Calculated results with some random noise added

crystal & system & theory & result \\
\hline
α-quartz SiO2 & carbon in place of one oxygen atom paired with a magnesium atom occupying a silicon site & approximate HSE06 & binding energy (positive if they attract) (C_O(0) + Mg_Si(-2) → C_O–Mg_Si(-2)) -0.99 eV \\
wurtzite GaN & single P atom replacing N and F at an interstitial site side by side & approximate HSE06 & CBM-referenced depth of ε(+1/-1) 1.96 eV \\
wurtzite AlN & nearest-neighbor pair of an O_N substitution and germanium on the aluminum site & approximate HSE06 & transition level above valence band (+2/0) 2.63 eV \\
α-Al2O3 & calcium in place of one aluminum atom next to gallium substituting for aluminum & approximate HSE06 & fixed-charge binding energy (q = +2) 0.04 eV \\